Estimated by a model fitted to DFT

cubic SiC2N4(100) on top of cubic Hg3S2Cl2(100) by ML-estimated r²SCAN+rVV10 => work of separation 0.38 J/m²